Machine-learning estimates, not calculations

| Compound | Symmetry | System | Theory | Remark | Charge-state transition level (1+/0) referenced to the VBM [eV] |
|---|---|---|---|---|---|
| α-quartz silicon(IV) oxide | P3221, no. 154 | As–K defect pair (As_Si–K_Si) | ML-HSE06 hybrid DFT | shallow levels aren't counted | 1.22 |